These calculated values have been blurred a little, so none is exact

Q: What does approximate HSE06 give for Si on the Ga sublattice paired with Ca occupying one Ga site at nearest-neighbour distance in monoclinic Ga2O3?
A: The pair binding energy (Ca_Ga(0) + Si_Ga(+1) → Ca_Ga–Si_Ga(+1)) is 0.45 eV.